Estimates for ideal, clean interfaces

MgWO₄ (010)–Rh (111) interface by ML-predicted r2SCAN+rVV10 (remark: this method failed a lab check: a work of adhesion's change between two substrates) -> work of interfacial separation per unit area 0.86 J/m²
TaP (101) grown on InGaP₂ (001) [zincblende (100)] by ML-predicted r2SCAN+rVV10 (remark: this method failed a lab check: work of separation) -> interface separation energy 1.77 J/m²
ZrTe (112̄0) grown on PtIn₂ (111) by ML-predicted r2SCAN+rVV10 -> interface separation energy 1.25 J/m²
Ag (100) grown on Os (0001) by ML-predicted r2SCAN+rVV10 -> interface separation energy 3.14 J/m²
Co₂MnAl (100) grown on FeF₂ (001) by ML-predicted r2SCAN+rVV10 (remark: this method failed a lab check: work of separation) -> interface separation energy 2.1 J/m²
PrCuS₂ (001) grown on SrGeO₃ (101̄) by ML-predicted r2SCAN+rVV10 -> interface separation energy 0.69 J/m²
ScTaO₄ (110) grown on cubic CdSe (110) by ML-predicted r2SCAN+rVV10 -> interface separation energy 0.46 J/m²
AlB₂ (0001) grown on LaBO₃ (101) by ML-predicted r2SCAN+rVV10 (remark: this method failed a lab check: work of separation) -> interface separation energy 0.84 J/m²
AlN (101̄0)–CuAu (101) interface by ML-predicted r2SCAN+rVV10 (remark: this method failed its lab check) -> work of interfacial separation per unit area 1.93 J/m²
Pt3Sn(111) on Ta2O5(100) (B-type pentoxide structure) by ML-predicted r2SCAN+rVV10 (remark: this method failed a lab check: a work of adhesion's change between two substrates) -> work of interfacial separation per unit area 0.92 J/m²
Im-3m Fe(100) on Pm-3m CoGa(111) by ML-predicted r2SCAN+rVV10 -> interface separation energy 3.88 J/m²
CaPtO₃ (110) grown on rhombohedral GeTe (112̄0) by ML-predicted r2SCAN+rVV10 -> interface separation energy 1.72 J/m²
TbN (100) grown on Ge (111) by ML-predicted r2SCAN+rVV10 -> interface separation energy 1.32 J/m²
NiSb (101̄1) grown on NbRu (111) by ML-predicted r2SCAN+rVV10 -> interface separation energy 3.75 J/m²
Mo₂B (211) grown on HfSi (110) by ML-predicted r2SCAN+rVV10 -> interface separation energy 3.58 J/m²
MoO₃ (100)–Be (0001) interface by ML-predicted r2SCAN+rVV10 (remark: this method failed a lab check: a work of adhesion's change between two substrates) -> work of interfacial separation per unit area 2.58 J/m²
InTe (100) grown on IrO₂ (100) by ML-predicted r2SCAN+rVV10 -> interface separation energy 1.72 J/m²
KBr (100) grown on BaTe (100) by ML-predicted r2SCAN+rVV10 -> interface separation energy 0.22 J/m²
Ag₂BaSnS₄ (001) grown on ScTaO₄ (010) by ML-predicted r2SCAN+rVV10 -> interface separation energy 0.64 J/m²
PtS (110) grown on CaH₂ (001) by ML-predicted r2SCAN+rVV10 -> interface separation energy 2.44 J/m²
I4/mmm Pt2Si(100) on P6/mmm BaAg5(0001) by ML-predicted r2SCAN+rVV10 -> interface separation energy 2.37 J/m²
Sc₅Si₃ (101̄0) grown on ZrN (100) by ML-predicted r2SCAN+rVV10 -> interface separation energy 2.33 J/m²
ScB₂ (112̄0) grown on hexagonal GaN (112̄0) by ML-predicted r2SCAN+rVV10 (remark: this method failed a lab check: work of separation) -> interface separation energy 3.01 J/m²
Fm-3m Al(111) on P-6m2 InSe(0001) by ML-predicted r2SCAN+rVV10 (remark: this method failed a lab check: work of separation) -> interface separation energy 0.37 J/m²
MoP (101̄1) grown on TaRu (110) by ML-predicted r2SCAN+rVV10 -> interface separation energy 4.72 J/m²
NbC (001)–Pt (001) interface by ML-predicted r2SCAN+rVV10 (remark: this method has passed no lab check, and failed one on pairs that react) -> work of interfacial separation per unit area 3.46 J/m²
Gd₃Ga₅O₁₂ (110) grown on ZnSe₂ (110) by ML-predicted r2SCAN+rVV10 -> interface separation energy 1.2 J/m²
Fm-3m Co2FeAl(100) on Pm-3m TmAu(100) by ML-predicted r2SCAN+rVV10 -> interface separation energy 3.56 J/m²
ScGe (111) grown on YSb (100) by ML-predicted r2SCAN+rVV10 -> interface separation energy 1.33 J/m²
Re (0001) grown on InSb (110) by ML-predicted r2SCAN+rVV10 (remark: this method failed a lab check: work of separation) -> interface separation energy 1.99 J/m²
YSi (111) grown on MgBe₂N₂ (101̄1) by ML-predicted r2SCAN+rVV10 (remark: this method failed a lab check: work of separation) -> interface separation energy 0.8 J/m²
TiCoSb (110) grown on PtGeSe (010) by ML-predicted r2SCAN+rVV10 -> interface separation energy 1.64 J/m²